Estimates for ideal, clean interfaces

[surrogate r²SCAN+rVV10] hexagonal zinc oxide (101̄0) on tetragonal yttrium orthovanadate (110): work of separation = 1.03 J m⁻²